Y4Al3Co17SiB3 (space group R-3m)
functional: ML-r2SCAN
mean imaginary dielectric constant ε₂ due to interband transitions at wavelengths of 800 to 2500 nm: 46.2

Bi17Se4 (space group R-3m, #166)
functional: ML-r2SCAN
mean imaginary dielectric constant ε₂ due to interband transitions at wavelengths of 800 to 2500 nm: 39.8

HfBe5Nb2Sn4Rh6 (space group Pm, #6)
functional: ML-r2SCAN
mean imaginary dielectric constant ε₂ due to interband transitions at wavelengths of 800 to 2500 nm: 22.4

PdCuAuIn (space group P4/nmm, #129)
functional: ML-r2SCAN
mean imaginary dielectric constant ε₂ due to interband transitions at wavelengths of 800 to 2500 nm: 12.7

BaLa2MgCo (space group P4/mmm, #123)
functional: ML-r2SCAN
mean imaginary dielectric constant ε₂ due to interband transitions at wavelengths of 800 to 2500 nm: 33.9

SmB2W4Au4C4 (space group P3, #143)
functional: ML-r2SCAN
mean imaginary dielectric constant ε₂ due to interband transitions at wavelengths of 800 to 2500 nm: 34.5

Ti4Ni2In5 (space group P2/m)
functional: ML-r2SCAN
mean imaginary dielectric constant ε₂ due to interband transitions at wavelengths of 800 to 2500 nm: 39.4

MgTiVW2C4 (space group I4/mmm, #139)
functional: ML-r2SCAN
mean imaginary dielectric constant ε₂ due to interband transitions at wavelengths of 800 to 2500 nm: 33.1

NiAs3 (space group Im-3, #204)
functional: ML-r2SCAN
mean imaginary dielectric constant ε₂ due to interband transitions at wavelengths of 800 to 2500 nm: 27.6

Mg5Te20As2P3 (space group R-3m, #166)
functional: ML-r²SCAN+rVV10
mean imaginary dielectric constant ε₂ due to interband transitions at wavelengths of 800 to 2500 nm: 14.1

Y2LaZn2Si2 (space group P4/nmm)
functional: ML-r²SCAN+rVV10
mean imaginary dielectric constant ε₂ due to interband transitions at wavelengths of 800 to 2500 nm: 22.6

Be2FeGe2Ru3Pt (space group I4/mmm, #139)
functional: ML-r2SCAN
mean imaginary dielectric constant ε₂ due to interband transitions at wavelengths of 800 to 2500 nm: 27.6

Ca3Mn2Al2SnPt12 (space group P4/mmm, #123)
functional: ML-r2SCAN
mean imaginary dielectric constant ε₂ due to interband transitions at wavelengths of 800 to 2500 nm: 39.4

LaAu3Ge7 (space group R-3c, #167)
functional: ML-r2SCAN
mean imaginary dielectric constant ε₂ due to interband transitions at wavelengths of 800 to 2500 nm: 50.6

Zr3Rh2Ir (space group P4/mmm, #123)
functional: ML-r2SCAN
mean imaginary dielectric constant ε₂ due to interband transitions at wavelengths of 800 to 2500 nm: 30.7

LaAgAs2 (space group Pnma, #62)
functional: ML-r2SCAN
mean imaginary dielectric constant ε₂ due to interband transitions at wavelengths of 800 to 2500 nm: 11.2

Sr4Mg8Ag15Au5 (space group Pnma, #62)
functional: ML-r2SCAN
mean imaginary dielectric constant ε₂ due to interband transitions at wavelengths of 800 to 2500 nm: 48.7

Sr2Zn2Ni2AgSn3 (space group Pmm2)
functional: ML-r2SCAN
mean imaginary dielectric constant ε₂ due to interband transitions at wavelengths of 800 to 2500 nm: 29.7

Sc5Mn5Zn9Ge3 (space group Pmmm, #47)
functional: ML-r2SCAN
mean imaginary dielectric constant ε₂ due to interband transitions at wavelengths of 800 to 2500 nm: 39.1

ScPt7Zn5 (space group Imm2, #44)
functional: ML-r2SCAN
mean imaginary dielectric constant ε₂ due to interband transitions at wavelengths of 800 to 2500 nm: 47.5

Zn2GaSn2 (space group P4mm, #99)
functional: ML-r2SCAN
mean imaginary dielectric constant ε₂ due to interband transitions at wavelengths of 800 to 2500 nm: 84.9

Th5SiS4 (space group Immm, #71)
functional: ML-r2SCAN
mean imaginary dielectric constant ε₂ due to interband transitions at wavelengths of 800 to 2500 nm: 16.3

V5Ag3 (space group P4/mmm, #123)
functional: ML-r2SCAN
mean imaginary dielectric constant ε₂ due to interband transitions at wavelengths of 800 to 2500 nm: 47.3

A15 Nb3Ir
functional: ML-r2SCAN
mean imaginary dielectric constant ε₂ due to interband transitions at wavelengths of 800 to 2500 nm: 62.7

Ca5La6Ti4Ir5 (space group Amm2, #38)
functional: ML-r2SCAN
mean imaginary dielectric constant ε₂ due to interband transitions at wavelengths of 800 to 2500 nm: 37.8

Sc2RhZn3 (space group P63/mmc, #194)
functional: ML-r2SCAN
mean imaginary dielectric constant ε₂ due to interband transitions at wavelengths of 800 to 2500 nm: 39.0

OsGa (space group C2/m, #12)
functional: ML-r2SCAN
mean imaginary dielectric constant ε₂ due to interband transitions at wavelengths of 800 to 2500 nm: 26.6

V3Cr4Nb (space group P4/mmm, #123)
functional: ML-r2SCAN
mean imaginary dielectric constant ε₂ due to interband transitions at wavelengths of 800 to 2500 nm: 21.3

Ba4MgAl8MoW2 (space group P3m1, #156)
functional: ML-r2SCAN
mean imaginary dielectric constant ε₂ due to interband transitions at wavelengths of 800 to 2500 nm: 27.6

Ca6Ni10Sn3Ir24Pt6 (space group Cm, #8)
functional: ML-r2SCAN
mean imaginary dielectric constant ε₂ due to interband transitions at wavelengths of 800 to 2500 nm: 61.6

Y8Hf16Zr7ScN32 (space group C2/m)
functional: ML-r2SCAN
mean imaginary dielectric constant ε₂ due to interband transitions at wavelengths of 800 to 2500 nm: 19.9

ThAl3InAgPt6 (space group P4/mmm)
functional: ML-r2SCAN
mean imaginary dielectric constant ε₂ due to interband transitions at wavelengths of 800 to 2500 nm: 34.9